Surrogate-model predictions

ML-estimated HSE06 predicts that Au_i^+1 in zinc-blende GaP has a hopping barrier for long-range diffusion of 0.51 eV.
surrogate HSE06 predicts that Se on Si's site next to interstitial H in 4H-SiC (P63mc) (remark: shallow levels aren't counted) has a transition level above valence band (+3/+1) of 0.6 eV.
estimated HSE06 gives a complex of Zn at a Si site and an extra, interstitial Cl atom in hafnon, HfSiO4 a binding energy when E_F lies at the valence band's top of 0.59 eV.
estimated HSE06 predicts that Ti in place of one Zr atom beside Ag at a Zr site in monoclinic ZrO2 (P21/c) (remark: shallow levels aren't counted) has a transition level above valence band (-1/-2) of 1.75 eV.
estimated HSE06 gives the 1NN complex of Mn on the Sc sublattice with interstitial Sc in cubic Sc2O3 a binding energy when E_F lies at mid-gap of 1.92 eV.
ML-HSE06 predicts that a N_i interstitial beside an O_Te substitution in zinc-blende ZnTe (remark: shallow levels aren't counted) has a 0/-1 level, VBM-referenced of 0.51 eV.
surrogate HSE06 gives the +4 state of Mn(i) in rutile GeO2 a migration barrier of 1.31 eV.
surrogate HSE06 predicts that the P_N-Ni_i pair in wurtzite GaN has a binding energy, neutral complex from neutral partners of 0.26 eV.